Output of a DFT surrogate

We ran ML-r²SCAN with hybrid band edges on a-Si0.6Zr0.4O2 on top of single-layer WS2 (remark: a learned potential made the glass; this method failed a lab check) and found that its conduction band discontinuity (Si0.6Zr0.4O2 minus WS2) is 2.0 eV.
When glassy Al–Hf–Sr–Sc–O (19.3 at.% Al, 9 at.% Hf, 5.5 at.% Sr, 5.5 at.% Sc and 60.7 at.% O) is calculated with ML-r²SCAN+rVV10 (remark: a learned potential made the glass), the gravimetric density is 5.1 g/cm³.
We ran ML-HSE06 on C6H14FNO5 (space group P21) and found that its predicted energy band gap is 7.2 eV.
We ran an ML model of a dielectric-dependent hybrid+SOC on the interface of Ca0.5Sr0.5SnO3 with NaSbO3, coherently strained to (001)-oriented La0.5Y0.5Ga0.5Sc0.5O3 (remark: this method failed a lab check) and found that its conduction band lineup (NaSbO3 measured from Sr0.5Ca0.5SnO3) is -1.8 eV.
We ran ML-r²SCAN+rVV10 on Mn3VRe2 intermetallic (space group P-3m1, No. 164) and found that its bulk elastic modulus is 184 GPa.
When PbSnHf2SeO7 (space group P2221, No. 17) is calculated with ML-r²SCAN+rVV10, averaged at 300 K, the average effective mass of holes is 1.9 m₀.
When a CuZn (110) coating on diamond-type C (110) is calculated with ML-r²SCAN+rVV10 with HSE06 band edges, the Schottky barrier height for electrons is 4.2 eV.
When amorphous Si49Sr37P14 oxide is calculated with ML-r²SCAN with HSE06's shift (remark: a learned potential made the glass; this method failed a lab check), the predicted E_g (Tauc) is 6.5 eV.
When GdSi on AlGaN2(0001) is calculated with ML-r2SCAN, the energy per unit interface area is 0.6 J/m².
We ran ML-HSE06 on the iron silver carbide Fe2AgC (space group R-3m, No. 166) and found that its predicted energy band gap is 0.0 eV.
When a neutral vacancy on the aluminum sublattice in silver aluminum fluoride AgAl2F7 (space group P-1, No. 2) (Al-rich regime) is calculated with ML-r²SCAN+U, the E_f is 13.1 eV.
We ran ML-r2SCAN on TiH2 on AlGaN2(0001) and found that its energy per unit interface area is -0.6 J/m².
We ran ML-r2SCAN on the (010) surface plane of Ca2Pd2Ga3 intermetallic (space group C2/m, No. 12) and found that its work function φ is 3.7 eV.
We ran ML-r2SCAN on InTlP2S6 (space group R-3c, No. 167) and found that its ε_∞ is 5.8.
We ran ML-r²SCAN+rVV10 on the strontium mercury phosphide Sr2HgP2 (space group Cmc21, No. 36) and found that its valence-band hole effective mass is 0.4 m₀.
When amorphous La67Al33 oxide is calculated with ML-r²SCAN with HSE06's shift (remark: a learned potential made the glass; this method failed a lab check), the predicted E_g (Tauc) is 5.3 eV.